Surrogate-model predictions for possibly hypothetical materials:

We ran ML-r2SCAN and HSE06 on I2AlF6 (P-3m1) and found that its optical permittivity ε_opt is 3.27.
When CsK3Ca2Se3O (No. 148) is calculated with ML-r2SCAN meta-GGA, the optical dielectric constant calculated with r2SCAN is 3.44.
We ran ML-r2SCAN meta-GGA on silicon mononitride (No. 36) and found that its optical dielectric constant calculated with r2SCAN is 4.89.
We ran ML-r2SCAN meta-GGA on SrEr2Se4 (No. 62) and found that its optical permittivity ε_opt is 6.19.
We ran ML-r2SCAN and HSE06 on KF5 (No. 1) and found that its optical permittivity ε_opt is 2.25.
We ran ML-HSE06 hybrid DFT on iodyl disulfate (No. 33) and found that its optical permittivity ε_opt is 3.35.
We ran ML-r2SCAN meta-GGA on Ba2Sr2BiSbO (I4mm) and found that its optical dielectric constant calculated with r2SCAN is 7.99.
When Na3Bi2(NdS3)3 (No. 167) is calculated with ML-HSE06 hybrid DFT, the optical permittivity ε_opt is 6.34.
When Ba2Sr3Sb4 (I41/a) is calculated with ML-r2SCAN and r2SCAN+rVV10, the optical permittivity ε_opt is 9.7.
We ran ML-HSE06 hybrid DFT on Na2Ca4LaGdF16 (No. 3) and found that its optical permittivity ε_opt is 2.17.
We ran ML-HSE06 hybrid DFT on TiSnF6 (No. 12) and found that its optical permittivity ε_opt is 2.77.
We ran ML-r2SCAN meta-GGA on TlDyO2 (Pnma) and found that its optical permittivity ε_opt is 5.88.